{"formula": "Pd1 Ru3", "sg": "Pm-3m", "xc": "ML-r²SCAN", "heat of formation [eV atom⁻¹]": 0.2}
{"formula": "Br2 Cl1 Pr1", "sg": "Pm", "xc": "ML-r²SCAN", "ε_elec from r2SCAN": 4.0}
{"formula": "B1 H7 Li1 N1", "sg": "Pnma", "case": "C replacing N (CN)", "xc": "ML-HSE", "remark": "further charges may be stable", "charge-state transition level (-1/0) referenced to the VBM [eV]": 5.5}
{"formula": "Fm-3m scandium monosulfide (100)/Pm-3m TbHg(110) junction", "xc": "ML-r²SCAN+rVV10", "remark": "this method failed a lab check", "ideal work of separation [J m-2]": 1.3}
{"formula": "Bi2 Cd6 In5 Mg6 Zr5", "sg": "Amm2", "case": "neutral In monovacancy (VIn), In-rich", "xc": "ML-r²SCAN", "E_form [eV]": 1.5}
{"formula": "(103) Cs1 O4 Re1 surface", "sg": "I4_1/amd", "case": "from the bulk band edges", "xc": "ML-r²SCAN", "valence band maximum below the vacuum level [eV]": 8.0}
{"formula": "Ni2 Sn5 Sr5 Zn3", "sg": "P6_3/mmc", "xc": "ML-r²SCAN", "shear modulus μ [GPa]": 29}
{"formula": "Y4Mg2MnAl11Cu2", "sg": "I4/mmm", "xc": "ML-r²SCAN", "heat of formation [eV atom⁻¹]": -0.4}